Approximate values from a learned model for possibly hypothetical materials (not simulated directly).

ML-r2SCAN+rVV10 run on Ti₂FeS₄ (space group C2/m, monoclinic), (40-1) facet finished: surface energy σ = 0.72 J m⁻²